In place of calculations or measurements, all entries below give a machine-learned model's estimate of what the named method would yield. Some random noise has been added.

In surrogate r2SCAN+rVV10, the relaxed separation work associated with the Pt(111)/fluorite-type CaF2(111) interface with 9.0e14 atoms/cm² of P (remark: this method failed a lab check: a work of adhesion's change between two substrates) is 0.58 J/m².
The surrogate HSE06 total cluster binding energy for a vacancy with one Zn and three Ge on neighbouring lattice sites in silicon (remark: all defects neutral) is about 3.2 eV.
In surrogate HSE06, the stepwise interstitial binding energy associated with an interstitial Cu atom held at a single Te2V defect in silicon (remark: all defects neutral) is 3.0 eV.
In surrogate HSE06, the complex binding energy (sum of the two neutral formation energies minus that of the neutral pair) associated with a defect pair in monoclinic HfO2 with the O interstitial next to Co at a site normally held by Hf is about 1.0 eV.
Surrogate r2SCAN predicts the energy of segregation (dopant at the optimal interface site minus dopant in the semiconductor) for substitutional Al on the Si site at the junction of amorphous Nb2O5 and Si(001) (remark: an idealized interface; a learned potential made the glass) to be -1.9 eV.
Next is Cd(0001)/B-ended ZrB2(0001) (aluminium diboride structure) with Cr at 13.5 atoms per nm² between film and substrate (remark: this method has passed no lab check, and failed one on pairs that react), where surrogate r2SCAN+rVV10 puts the relaxed film-substrate work of separation at 3.48 J/m².
